Machine-learning estimates for possibly hypothetical materials (not first-principles results).

ML-r²SCAN+rVV10 gives Mg<sub>4</sub>BeS<sub>5</sub> in No. 82 an enthalpy of formation of -1.54 eV per atom.